compound; symmetry; method; average electron effective mass [m0]
CsTlHg2Se4; I222; ML-r2SCAN+rVV10; 0.39
CaPtHgO4; P2/m; ML-r²SCAN; 0.86
C11H17N5In2; P-1; ML-r2SCAN+rVV10; 4.0
NaY(IO3)4; P21/c; ML-r2SCAN+rVV10; 2.22
LiMgRhH6; P-43m; ML-r²SCAN; 0.49
CdBeSi2N4; Pmc21; ML-HSE06 with spin-orbit coupling where it matters; 0.38
Rb5Eu2Sb2I12Br3; Immm; ML-r2SCAN+rVV10; 0.49
K2Rb2BaSrLi2Cl10; P-4; ML-r2SCAN+U+rVV10; 0.50
K3Cu3Nb2Se8; C2/c; ML-r2SCAN+rVV10; 3.2
Ra4ZrTi3O12; R-3m; ML-r²SCAN; 1.52
Ag2TeI4O14; C2/c; ML-r²SCAN; 1.15
Hg3MnS2F6; P-3m1; ML-r2SCAN+U; 0.94
Sr6Hg7H26; P2; ML-r²SCAN; 0.62
FePtTaO6; P42nm; ML-r2SCAN+U; 1.39
CsAg2ICl2; Pm; ML-r2SCAN+rVV10; 0.38
Bi2F7; P21/m; ML-r2SCAN+rVV10; 4.1